Machine-learning estimates, not calculations

We ran surrogate r2SCAN+rVV10 on Bi(0001) on LaPO4(010) (monazite structure) (remark: this method failed a lab check: a work of adhesion's change between two substrates) and found that its work of separation is 0.31 J/m². When BaO2 (001) (I4/mmm) on a SiGe (110) (F-43m) substrate is calculated with surrogate r2SCAN+rVV10, the work of separation is 1.41 J/m². When P63/mmc Hf2S(10-12) on P-3m1 ZrSe2(0001) is calculated with surrogate r2SCAN+rVV10 (remark: this method failed a lab check: work of separation), the work of separation is 1.95 J/m². We ran surrogate r2SCAN+rVV10 on V3Si (110) (Pm-3n) on a TiB (001) (Pnma) substrate and found that its work of separation is 5.84 J/m². We ran surrogate r2SCAN+rVV10 on LaRu2 (100) (Fd-3m) on a Nb3Sn (110) (Pm-3n) substrate and found that its work of separation is 4.53 J/m². We ran surrogate r2SCAN+rVV10 on InAs (100) (F-43m) on a TbNiSb (110) (F-43m) substrate and found that its work of separation is 1.47 J/m². We ran surrogate r2SCAN+rVV10 on Nb3Te (110) (Pm-3n) on a BaMg2As2 (10-11) (P-3m1) substrate (remark: this method failed a lab check: work of separation) and found that its work of separation is 2.06 J/m². We ran surrogate r2SCAN+rVV10 on YCo5 (0001) (P6/mmm) on a Ta3AlC2 (0001) (P63/mmc) substrate and found that its work of separation is 5.03 J/m². We ran surrogate r2SCAN+rVV10 on AuI (001) (P42/ncm) on an InGaO3 (11-20) (P63/mmc) substrate and found that its work of separation is 0.36 J/m². When PdCoO2 (0001) (R-3m) on a Nb3Sn (111) (Pm-3n) substrate is calculated with surrogate r2SCAN+rVV10, the work of separation is 4.79 J/m². We ran surrogate r2SCAN+rVV10 on YAg (100) (Pm-3m) on a TaRuSb (110) (F-43m) substrate (remark: this method failed a lab check: work of separation) and found that its work of separation is 3.19 J/m². When PbI2 (0001) (P63mc) [4H polytype] on a Bi2GeO5 (100) (Cmc21) substrate is calculated with surrogate r2SCAN+rVV10, the work of separation is 0.21 J/m². We ran surrogate r2SCAN+rVV10 on Zn(0001) on CaTiO3(100) (orthorhombic perovskite structure) (remark: this method failed a lab check: a work of adhesion's change between two substrates) and found that its work of separation is 0.63 J/m². We ran surrogate r2SCAN+rVV10 on P21/m ZrSe3(001) on Fm-3m CsF(100) and found that its work of separation is 0.24 J/m². When P4/mbm Hf3Si2(100) on Pm-3m Cu3Au(110) is calculated with surrogate r2SCAN+rVV10, the work of separation is 3.54 J/m². We ran surrogate r2SCAN+rVV10 on Pd3B (110) (Pnma) on a ZrRu (110) (Pm-3m) substrate and found that its work of separation is 4.06 J/m². We ran surrogate r2SCAN+rVV10 on SrAgP (10-12) (P63/mmc) on a MgBe2N2 (10-11) (P-3m1) substrate and found that its work of separation is 0.66 J/m². When P4/mbm Ta3B2(100) on I4/mmm ZrAl3(001) is calculated with surrogate r2SCAN+rVV10, the work of separation is 3.86 J/m². When Fm-3m Pd(110) on Cmm2 V2MoO8(010) is calculated with surrogate r2SCAN+rVV10 (remark: this method failed a lab check: work of separation), the work of separation is 1.69 J/m². When LaPd3 (111) (Pm-3m) on a MoP (0001) (P-6m2) substrate is calculated with surrogate r2SCAN+rVV10, the work of separation is 3.12 J/m². When BeSiN2 (100) (Pna21) on a RbNdSe2 (0001) (R-3m) substrate is calculated with surrogate r2SCAN+rVV10, the work of separation is 0.38 J/m². When Ni (110) (Fm-3m) on a Mg3BN3 (10-12) (P63/mmc) substrate is calculated with surrogate r2SCAN+rVV10 (remark: this method failed a lab check: work of separation), the work of separation is 1.8 J/m². We ran surrogate r2SCAN+rVV10 on the Zn (0001)/scheelite-type CaMoO4 (112) interface (remark: this method failed a lab check: a work of adhesion's change between two substrates) and found that its work of separation is 0.39 J/m². When Na (100) (Im-3m) on a Mn5Ge3 (10-10) (P63/mcm) substrate is calculated with surrogate r2SCAN+rVV10, the work of separation is 1.14 J/m².